Rough figures, taken from calculations and perturbed at random

alpha-Al$_2$O$_3$ (space group R$\bar{3}$c, rhombohedral), $\mathrm{C_{Al}}$–$\mathrm{V_{Al}}$ complex by approximate hybrid DFT (HSE06) (remark: v_Al can rearrange into a lower defect) -> binding energy (positive means attraction) for $\mathrm{C_{Al}}^{•}$ + $\mathrm{V_{Al}}^{×}$ -> ($\mathrm{C_{Al}}$-$\mathrm{V_{Al}}$)$^{•}$ 1.89 eV
m-HfO$_2$, $\mathrm{Si_{Hf}}$–$\mathrm{Zr_{Hf}}$ complex by approximate hybrid DFT (HSE06) (remark: some electrons of Si_Hf–Zr_Hf(-2) may be the host's own; some electrons of Si_Hf(-2) may be the host's own) -> binding energy (positive means attraction) for $\mathrm{Si_{Hf}}$′′ + $\mathrm{Zr_{Hf}}^{×}$ -> ($\mathrm{Si_{Hf}}$-$\mathrm{Zr_{Hf}}$)′′ -0.18 eV